Estimated by a model fitted to DFT

Calculations on Im-3m Li(100) on P2/c ScNbO4(010) with ML-r2SCAN+rVV10 (remark: this method failed a lab check: work of separation) yield a separation work of 1.3 J m-2.
Calculations on In(101) grown on Pd(111) with ML-r2SCAN+rVV10 yield a separation work of 3.3 J m-2.
Calculations on P63/mmc Sr(10-10) on Im-3m Fe(100) with ML-r2SCAN+rVV10 yield a separation work of 1.8 J m-2.
Calculations on BeAl₂O₄(100) grown on K₂S(111) with ML-r2SCAN+rVV10 yield a separation work of 1.4 J m-2.
Calculations on Zr(0001) grown on LaRhO₃(100) with ML-r2SCAN+rVV10 (remark: this method failed a lab check: work of separation) yield a separation work of 5.9 J m-2.
With ML-r2SCAN+rVV10, we obtain for ZnTe(110) grown on CdF₂(110) a separation work of 0.6 J m-2.
Calculations on Bi(011̄2) grown on TiS₃(101̄) with ML-r2SCAN+rVV10 (remark: this method failed a lab check: work of separation) yield a separation work of 0.3 J m-2.
Calculations on Pm-3m NdB6(111) on P6/mmm AlB2(0001) with ML-r2SCAN+rVV10 yield a separation work of 2.4 J m-2.